Surrogate-model predictions

α-Al2O3, vacancy on the Al site beside Fe on the Al site / ML-HSE06 (remark: shallow levels aren't counted) / E(-2/-3) − E_VBM: 2.51 eV
SiC in F-43m, vacancy-assisted Hf on Si sites (with V_Si) [+1], 3C / estimated r2SCAN / migration barrier: 5.7 eV
m-HfO2, nearest-neighbour configuration of W on the Hf sublattice and the Ta_Hf substitutional defect / ML-predicted HSE06 / complex binding energy for total charge -1: 0.17 eV
quartz-type GeO2, Zn_Ge substitution beside a Si atom occupying a Ge site / ML-predicted HSE06 / fixed-charge binding energy (q = +1): 0.44 eV